Compound & Symmetry & System & Functional & Remark & (-/0) charge transition level above the VBM [eV] \\
\hline
tetragonal BaTe$_2$As$_2$ & P4$_2$mc & missing barium atom & ML-r2SCAN+rVV10 with HSE06 band edges & further charges may be stable & 0.11 \\
hexagonal silicon & P6$_3$/mmc & indium substitutional & ML-HSE & further charges may be stable & 0.04 \\
ZnSiAs2 & I-42d & As on Si's site & ML-HSE & further charges may be stable & 1.48 \\
hexagonal BaGeTeO$_6$ & P$\bar{6}$c2 & nitrogen-on-tellurium substitution & ML-HSE & further charges may be stable & 2.27 \\
cubic indium(III) nitride & - & ruthenium-on-indium substitution & ML-HSE & further charges may be stable & 1.14 \\
tetragonal ordered SiTe$_{1.25}$Se$_{0.75}$ & I$\bar{4}$c2 & tellurium antisite on the silicon site & ML-HSE & further charges may be stable & 1.46 \\
tetragonal MgFrZn$_2$S$_4$ & I$\bar{4}$2m & missing magnesium atom & ML-r2SCAN+rVV10 with HSE06 band edges & further charges may be stable & 0.90 \\
monoclinic ZnZrTa$_2$O$_8$ & P2 & interstitial hydrogen & ML-r2SCAN with HSE06 band edges & further charges may be stable & 4.66 \\
byströmite (magnesium antimonate) & - & tellurium-on-oxygen substitution & ML-HSE & further charges may be stable & 3.47 \\
Li2CdSnS4 & I-4 & Co on Li's site & ML-r2SCAN with HSE06 band edges & further charges may be stable & 3.26 \\
tetragonal ordered ZnGe$_{0.5}$Si$_{0.5}$P$_2$ & I$\bar{4}$ & arsenic-on-silicon substitution & ML-DD-RSH-CAM & further charges may be stable & 1.88 \\
triclinic YPSe$_3$S & P$\bar{1}$ & nickel-on-yttrium substitution & ML-DD-RSH-CAM & further charges may be stable & 0.80 \\
orthorhombic thallium(III) selenide & Pca2$_1$ & indium-on-thallium substitution & ML-DD-RSH-CAM & further charges may be stable & 1.02 \\
orthorhombic LaTa$_3$O$_9$ & Pnma & titanium-on-tantalum substitution & ML-HSE & further charges may be stable & 0.66 \\
hexagonal CsNd$_2$Se$_2$O$_4$F$_3$ & P$\bar{6}$ & missing fluorine atom & ML-HSE & further charges may be stable; 4f levels left out & 4.25 \\
tetragonal ordered ZnSn$_{0.5}$Si$_{0.5}$As$_2$ & I$\bar{4}$ & aluminum-on-tin substitution & ML-HSE & further charges may be stable & 0.01 \\